Neural-network predictions for known or invented materials (not simulated directly):

ML-r2SCAN meta-GGA run on WNi2MgO6 in R3 finished: modulus of rigidity (G) = 78 GPa
ML-HSE06 + spin-orbit coupling run on MgS0.0625Se0.9375/Al0.8125Ga0.1875Sb, strained to InAs (110) (remark: this method failed a lab check) finished: VBO (MgS0.0625Se0.9375 relative to Al0.8125Ga0.1875Sb) = -2.27 eV
ML-RPBE run on TcMoCsO7 in Cmc21, (110) slab finished: OH adsorption energy using the revised PBE functional of Hammer, Hansen and Nørskov = 1.93 eV
ML-r²SCAN+rVV10 run on a-Hf0.54La0.37Si0.09O1.815 (remark: a learned potential made the glass) finished: elastic modulus (E) = 108 GPa
ML-r2SCAN meta-GGA run on CAs2O4 in P21/c finished: effective mass (holes) = 2.56 m_0
ML-r2SCAN meta-GGA run on a-Se0.7Sb0.2Bi0.1 (remark: a learned potential made the glass) finished: low-frequency dielectric constant = 23.6
ML-r2SCAN meta-GGA run on BaSn2O5 in Cmmm finished: electron effective mass = 0.250 m_0
ML-r²SCAN and PBEsol+U run on W2Cu6FeSr6S6O6 in P2/m finished: static dielectric constant ε0 = 20.1
ML-r2SCAN meta-GGA run on amorphous Si56Mg36Sc8 oxynitride with 39% N (remark: a learned potential made the glass) finished: low-frequency dielectric constant = 9.2
ML-r2SCAN meta-GGA run on Ni4LaTe12 in Im-3 finished: incompressibility = 58 GPa
ML-r²SCAN+rVV10 run on bismuth telluride in Pnma finished: predicted VBM–CBM gap = 0.85 eV
ML-r2SCAN meta-GGA run on ordered Zr0.5Ti0.5Ge in Cmmm finished: incompressibility = 130 GPa
ML-r2SCAN meta-GGA run on Fe2In2YTb in Pnma finished: formation enthalpy = -0.22 eV atom⁻¹
ML-r2SCAN meta-GGA run on amorphous Hf45Zr37Ta18 oxide (remark: a learned potential made the glass) finished: low-frequency dielectric constant = 21.0
ML-r²SCAN+rVV10 run on Au(110)/ML GeSe contact finished: unrelaxed W_sep = 1.11 J/m²
ML-r2SCAN meta-GGA run on Th2UGeC2 in P4/mmm, (001) surface finished: surface formation energy = 1.22 J/m²
ML-r²SCAN+rVV10 run on a-As37Bi36Se27 (remark: a learned potential made the glass) finished: dens. = 6.38 g cm⁻³
ML-r²SCAN+rVV10 run on KNdS2 in R-3m (remark: without LO-TO splitting) finished: highest Γ-point phonon frequency = 262 1/cm
ML-HSE06 + spin-orbit coupling run on GaAs0.375Sb0.625/In0.125Al0.875As, strained to AlP (001) (remark: this method failed a lab check) finished: CBO (In0.125Al0.875As relative to GaAs0.375Sb0.625) = -0.17 eV
ML-r2SCAN meta-GGA run on GaY4N2S in P-6m2, (20-21) slab finished: F adsorption energy (r2SCAN) = -3.32 eV
ML-r2SCAN meta-GGA run on CaHf4B2Mo3C3 in Pmma finished: incompressibility = 174 GPa
an ML model of a dielectric-dependent hybrid + spin-orbit coupling run on PbHfO3/NaSbO3, strained to SrHfO3 (001) (remark: this method failed a lab check) finished: VBO (PbHfO3 relative to NaSbO3) = 1.19 eV
ML-r²SCAN+rVV10 run on monolayer MoSi2N4 on TaC(100) finished: unrelaxed W_sep = 0.48 J/m²
ML-r²SCAN with HSE06 band edges run on HfV2O7 in Pa-3, N on O's site (remark: further charges may be stable) finished: (0/1+) level relative to the valence band maximum = 1.42 eV